Neural-network predictions:

formula, functional, remark, electron barrier height [eV]
Er₀.₇Hf₀.₃O₁.₆₅ in contact with gallium nitride, ML-r2SCAN with hybrid band edges, a learned potential made the glass; this method failed a lab check; 4f levels left out, 1.56
In₀.₈Ti₀.₂O₁.₆ in contact with SiGe, ML-r2SCAN with hybrid band edges, a learned potential made the glass; this method failed a lab check, -0.72